monoclinic La$_2$CoCu (space group P2$_1$/m, monoclinic)
functional: ML-r²SCAN
magnon bandwidth: 239 meV

cubic BaTi$_4$F$_{12}$ (space group Im$\bar{3}$m, cubic)
functional: ML-r²SCAN
hydrostatic bulk modulus: 102 GPa